AlAs/Si0.09375Ge0.90625 on GaP(001) by ML-HSE06 + spin-orbit coupling (remark: this method failed a lab check) → valence band offset of AlAs with respect to Si0.09375Ge0.90625 -1.21 eV
C13H11N [P21] by ML-r2SCAN+rVV10 → hole effective mass mp* 6.7 mₑ
monolayer PdSe2 on Sb(0001) by ML-r2SCAN+rVV10 → unrelaxed interfacial cleavage energy 0.32 J/m2
Ca3IrO6 [P21/c] by ML-r²SCAN (remark: without LO-TO splitting) → highest Γ-point phonon frequency 738 1/cm